Compound & Symmetry & System & Theory & Surface energy [J/m²] \\
\hline
Mn2Pt5Ge & Pbam & (100) surface & ML-r2SCAN & 1.71 \\
YPtGe & Pnma & (101) surface & ML-r2SCAN & 1.19 \\
Mg3Ge & P63/mmc & (10-11) surface & ML-r2SCAN & 0.64 \\
K2MgThTe4 & P2/m & (111) surface & ML-r2SCAN+rVV10 & 0.36 \\
NiW$_{3}$ (211) surface & Pm$\bar{3}$n & - & ML-r2SCAN & 3.17 \\
Hf$_{2}$Zr (213) surface & I4/mcm & - & ML-r2SCAN & 1.90 \\
Co$_{3}$FeGe$_{4}$Si$_{3}$Th$_{2}$ (0001) surface & P6$_{3}$/mmc & - & ML-r2SCAN & 1.59 \\
Ni3N & I-43d & (110) surface & ML-r2SCAN & 1.72 \\